Estimates from a network trained on simulations.

amorphous Si<sub>0.7</sub>B<sub>0.3</sub>O<sub>1.85</sub>/4H-SiC by ML-r2SCAN with hybrid band edges (remark: a learned potential made the glass; this method failed a lab check) → conduction band discontinuity (Si<sub>0.7</sub>B<sub>0.3</sub>O<sub>1.85</sub> relative to 4H-SiC) 3.39 eV
amorphous Y<sub>0.9</sub>Zr<sub>0.1</sub>O<sub>1.55</sub>/GaSb by ML-r2SCAN with hybrid band edges (remark: a learned potential made the glass; this method failed a lab check) → conduction band discontinuity (Y<sub>0.9</sub>Zr<sub>0.1</sub>O<sub>1.55</sub> relative to GaSb) 2.07 eV
amorphous Sc0.8Zr0.2O1.6 on monolayer WS2 by ML-r2SCAN with hybrid band edges (remark: a learned potential made the glass; this method failed a lab check) → conduction band discontinuity (Sc<sub>0.8</sub>Zr<sub>0.2</sub>O<sub>1.6</sub> relative to WS<sub>2</sub>) 2.21 eV
amorphous B2Hf2O7 on SiGe3 by ML-r2SCAN with hybrid band edges (remark: a learned potential made the glass; this method failed a lab check) → conduction band discontinuity (B<sub>2</sub>Hf<sub>2</sub>O<sub>7</sub> relative to SiGe<sub>3</sub>) 2.89 eV
amorphous Ga<sub>0.5</sub>Si<sub>0.5</sub>O<sub>1.07</sub>N<sub>0.46</sub>/4H-SiC by ML-r2SCAN with hybrid band edges (remark: a learned potential made the glass; this method failed a lab check) → conduction band discontinuity (Ga<sub>0.5</sub>Si<sub>0.5</sub>O<sub>1.07</sub>N<sub>0.46</sub> relative to 4H-SiC) 0.42 eV
amorphous Y<sub>0.6</sub>La<sub>0.4</sub>O<sub>1.5</sub>/SiGe by ML-r2SCAN with hybrid band edges (remark: a learned potential made the glass; this method failed a lab check) → conduction band discontinuity (Y<sub>0.6</sub>La<sub>0.4</sub>O<sub>1.5</sub> relative to SiGe) 2.07 eV
amorphous In0.9Si0.1O1.55 on GaN by ML-r2SCAN with hybrid band edges (remark: a learned potential made the glass; this method failed a lab check) → conduction band discontinuity (In<sub>0.9</sub>Si<sub>0.1</sub>O<sub>1.55</sub> relative to GaN) -1.29 eV
amorphous Zr<sub>0.6</sub>Si<sub>0.4</sub>O<sub>2</sub>/1L MoTe<sub>2</sub> by ML-r2SCAN with hybrid band edges (remark: a learned potential made the glass; this method failed a lab check) → conduction band discontinuity (Zr<sub>0.6</sub>Si<sub>0.4</sub>O<sub>2</sub> relative to MoTe<sub>2</sub>) 1.46 eV